Learned estimates of DFT results for real and hypothetical materials (not first-principles results).

We ran ML-r2SCAN+rVV10 on IrGe4 (10-11) [P3121] on top of Ca4Sb2O (001) [I4/mmm] (remark: this method failed a lab check) and found that its work per unit area to separate the interface into two free surfaces is 1.07 J/m2. When P63/mmc SrAgP(10-14) on Fm-3m HoAs(100) is calculated with ML-r2SCAN+rVV10 (remark: this method failed a lab check), the work per unit area to separate the interface into two free surfaces is 1.01 J/m2. We ran ML-r2SCAN+rVV10 on Cu (110) [Fm-3m] on top of MoS2 (0001) [P63/mmc] (remark: this method failed a lab check) and found that its work per unit area to separate the interface into two free surfaces is 1.09 J/m2. We ran ML-r2SCAN+rVV10 on NiSi (111) [Pnma] on top of CaCl2 (100) [Pnnm] (remark: this method failed a lab check) and found that its work per unit area to separate the interface into two free surfaces is 0.54 J/m2. We ran ML-r2SCAN+rVV10 on Rb3AuO (100) [Pm-3m] on top of BSb (100) [F-43m], lattice match 2 (remark: this method failed a lab check) and found that its work per unit area to separate the interface into two free surfaces is 1.20 J/m2. When LaRu2 (111) [Fd-3m] on top of V2AlC (0001) [P63/mmc] is calculated with ML-r2SCAN+rVV10 (remark: this method failed a lab check), the work per unit area to separate the interface into two free surfaces is 3.16 J/m2. We ran ML-r2SCAN+rVV10 on Co (110) [Fm-3m] on top of Ge2Sb2Te5 (0001) [P-3m1] (remark: this method failed a lab check) and found that its work per unit area to separate the interface into two free surfaces is 1.87 J/m2. When KMgF3 (110) [Pm-3m] on top of MgGeN2 (010) [Pna21] is calculated with ML-r2SCAN+rVV10 (remark: this method failed a lab check), the work per unit area to separate the interface into two free surfaces is 1.13 J/m2.